hafnium ditelluride/ML molybdenum ditelluride was studied in ML-r2SCAN+rVV10, where its Wad (unrelaxed) equals 0.27 J/m^2. Within ML-r2SCAN+rVV10, ruthenium (11-20)/ML palladium diselenide is found to have a Wad (unrelaxed) of 5.27 J/m^2.